Surrogate-model predictions

P63/mmc Zr3Al3C5(0001) on P63/mmc MoSe2(0001) by ML-r2SCAN+rVV10 (remark: this method failed a lab check: work of separation) => work per unit area to separate the interface into two free surfaces 1.5 J/m^2
F-43m CdS(111)B on R-3m Ge4As2Te7(0001) by ML-r2SCAN+rVV10 => work per unit area to separate the interface into two free surfaces 0.4 J/m^2
CsCl-type ErMg (110) on top of CrSi2-type NbGe2 (10-11) by ML-r2SCAN+rVV10 => work per unit area to separate the interface into two free surfaces 2.8 J/m^2
face-centered cubic Au (100) on top of tetragonal NbPd3 (112) by ML-r2SCAN+rVV10 => work per unit area to separate the interface into two free surfaces 3.2 J/m^2
hexagonal CdSe (11-20) on top of tetragonal SrWO4 (101) by ML-r2SCAN+rVV10 => work per unit area to separate the interface into two free surfaces 0.5 J/m^2
Fddd TiSi2(001) on P63/mmc NiSb(10-11) by ML-r2SCAN+rVV10 => work per unit area to separate the interface into two free surfaces 3.2 J/m^2
monoclinic Nb6C5 (11-1) on top of hexagonal ZnO (10-10) by ML-r2SCAN+rVV10 (remark: this method failed a lab check: work of separation) => work per unit area to separate the interface into two free surfaces 2.9 J/m^2
Pnma NiSi(001) on P6/mmm TaB2(10-11) by ML-r2SCAN+rVV10 => work per unit area to separate the interface into two free surfaces 2.6 J/m^2